ZnScO3(10-1) surface (P2_1/c), from the bulk band edges by ML-DFT-HSE06 => ionization potential 6.86 eV
Ca5SeS4 (C2/m), (31-2) surface, from the bulk band edges by ML-r²SCAN+rVV10 => ionization potential 4.96 eV
Cd2CuF6(001) surface (Cmce), from the bulk band edges by ML-DFT-HSE06 => ionization potential 9.34 eV
BaBeS2(100) surface (Cmcm), from the bulk band edges by ML-r²SCAN+rVV10 => ionization potential 4.85 eV
CdIn2SiTe4(101) surface (I-42m), from the bulk band edges by ML-r²SCAN+rVV10 => ionization potential 4.39 eV
Ra2MnTeO6(110) surface (Fm-3m), from the bulk band edges by ML-DFT-HSE06 => ionization potential 5.83 eV
Cs3InF6(111) surface (Fm-3m), from the bulk band edges by ML-DFT-HSE06 => ionization potential 7.76 eV
Si2O3S (P21), (10-1) surface, from the bulk band edges by ML-DFT-r2SCAN => ionization potential 8.15 eV
BaCuAsS3(121) surface (Pbam), from the bulk band edges by ML-DFT-r2SCAN => ionization potential 4.79 eV
BaAgBr3(010) surface (Pnma), from the bulk band edges by ML-DFT-HSE06 => ionization potential 6.63 eV
Zr3N4(001) surface (C2/m), from the bulk band edges by ML-DFT-HSE06 => ionization potential 5.80 eV
Ca4HfN4(133) surface (P-1), from the bulk band edges by ML-DFT-HSE06 => ionization potential 2.98 eV